# A fitted model's guesses

ML-r²SCAN with HSE06 band edges run on magnesium zinc oxide (Mg2ZnO3) (Imm2, no. 44), Zn interstitial (remark: further charges may be stable) finished: (0/+) charge transition level above the VBM = 3.78 eV
ML-DFT-r2SCAN run on rubidium copper thorium sulfide (RbCuThS3) (Cmcm, no. 63) finished: ε(0) = 11.3
ML-DFT-r2SCAN run on amorphous SiO2/HfO2 with an oxide layer of 50% Ba and 50% Sn, at 3.6×10¹⁴ cations/cm² (remark: a learned potential made the glass; this method failed a lab check; the HfO2 is largely crystalline) finished: ΔV_th = -0.796 V
ML-r²SCAN+rVV10 run on film of Te2O5(100) (P2_1) on Y2O3(110) (Ia-3) (remark: this method failed a lab check) finished: work of separation W_sep = 1.49 J m-2
ML-DFT-r2SCAN run on amorphous Ta81Ba12Al7 oxide (remark: a learned potential made the glass) finished: static relative permittivity = 17.2
ML-r²SCAN+rVV10 with HSE06 band edges run on titanium(III) metaphosphate (Cc, no. 9), O vacancy, at the chemical potential limit most favorable to the defect (remark: further charges may be stable) finished: defect formation energy with E_F halfway between the VBM and CBM = 1.26 eV
ML-HSE06 with spin–orbit coupling run on interface of Ga0.375In0.625P with Al0.4375Ga0.5625As0.375P0.625, (110) orientation, at the in-plane lattice constant of GaAs (remark: this method failed a lab check) finished: valence band lineup (In0.625Ga0.375P measured from Al0.4375Ga0.5625As0.375P0.625) = 0.05 eV
ML-r²SCAN+rVV10 run on non-crystalline Hf0.58Si0.42O1.333N0.444 (remark: a learned potential made the glass) finished: Young's modulus = 133 GPa
an ML model of the study of adsorption in HSE06+D4 (starting from r²SCAN's structures) run on scandium silver antimonide (Sc2Ag3Sb3) (P4mm, no. 99), (110) slab finished: ΔE_ads(CO) at the HSE06-D4 level = -0.98 eV
ML-DFT-r2SCAN run on Ba4ZrN4 (P-1) finished: rigidity modulus = 19.3 GPa
ML-DFT-r2SCAN run on Sr10Th3Mn4AsN15 (P2_1/m, no. 11) finished: high-frequency dielectric constant = 8.02
ML-r²SCAN+rVV10 with HSE06 band edges run on HfZrO4(001) (P2_1) [ferroelectric hafnia (100)] with a Ni3Si(110) (Pm-3m) overlayer (remark: this method failed a lab check) finished: electron barrier height = 1.72 eV
ML-DFT-r2SCAN run on largely disordered Pb3Sr on amorphous Al2O3 (remark: a learned potential made the glass; this method failed a lab check) finished: WF_eff = 3.53 eV
ML-DFT-r2SCAN run on neodymium rhodium selenide (Nd2Rh4Se3) (Cmce, no. 64), (101) slab finished: γ_surf = 0.92 J m-2
ML-r²SCAN+rVV10 run on IrTe2–single-layer MoSe2 interface finished: rigid work of separation = 0.32 J m-2
ML-DFT-HSE06 run on Ca2MgTeO6 (I4/m, no. 87) finished: estimated bandgap energy = 5.05 eV
ML-DFT-r2SCAN run on Zn2GaO2N (Cmc2_1, no. 36), neutral Zn vacancy, at the Zn-rich extreme finished: E_form = 5.21 eV
ML-DFT-r2SCAN run on strontium zinc germanide (SrZnGe) (P6_3/mmc, no. 194) finished: α_V/3 at 300 K = 14.9 ppm/K
ML-DFT-r2SCAN run on Mg-Sn compound MgSn2 (C2/m, no. 12) finished: estimated bandgap energy = 0.00 eV
ML-r²SCAN+rVV10 with HSE06 band edges run on film of ZrO2(111) (Fm-3m) on CaNb2O6(010) (Pbcn) finished: valence band lineup (ZrO2 measured from CaNb2O6) = 0.80 eV
ML-r²SCAN on a learned potential's paths run on indium aluminum phosphide (In3AlP4) (P-43m, no. 215), Al_i migration, ion charge: 3, path: the easiest finished: migration energy = 1.59 eV
ML-r²SCAN+rVV10 run on K2TeSe4 (C2/m, no. 12) finished: incompressibility = 23.1 GPa
ML-DFT-r2SCAN run on Pt2TeSe (R3m) finished: electron-phonon resistivity at 300 K = 19.2 μΩ cm
ML-DFT-HSE06 run on non-crystalline Ge15Sb72Te13 (remark: a learned potential made the glass) finished: estimated electronic gap not counting tail states = 1.17 eV
ML-r²SCAN+rVV10 run on Cs2Tl2SiSeO8 (I4/m, no. 87) (remark: without LO-TO splitting) finished: top zone-centre optical mode = 964 1/cm
ML-DFT-r2SCAN run on HfSi7GeMo7Pd8 (Pnma, no. 62) finished: plasma frequency = 1.85 eV
ML-DFT-r2SCAN run on SrAcMgO2(AsO4) (Pnma, no. 62) finished: ε(0) = 16.9
ML-DFT-HSE06 run on amorphous Ge53Si8S39 (remark: a learned potential made the glass) finished: estimated electronic gap not counting tail states = 1.78 eV
ML-DFT-HSE06 run on aluminum iridium oxide (Al3IrO6) (R3, no. 146), (3-2-12) slab, from the bulk band edges finished: ionisation energy = 6.80 eV
ML-DFT-r2SCAN run on amorphous SiO2/HfO2 interface modified by an oxide layer of 75 at.% Tl and 25 at.% Ti on a cation basis (remark: a learned potential made the glass; this method failed a lab check; the HfO2 is largely crystalline) finished: ΔV_th = -0.995 V
ML-DFT-r2SCAN run on Sb2SiS6 (P2/c, no. 13) finished: optical dielectric constant calculated with r2SCAN = 7.10
ML-DFT-r2SCAN run on CaAuTeO6 (P-31c, no. 163) finished: electron effective mass = 7.7 m_0